Predictions of a model fitted to DFT for known or invented materials:

* Ca3AsP (space group Pmmn), at 300 K: ML-r²SCAN+rVV10 κL (isotopically pure) 2.17 W/(m K)
* Cu2 F6 Mg2 O1 (space group Fd-3m), temp. 300 K: ML-r²SCAN κL (isotopically pure) 5.5 W/(m K)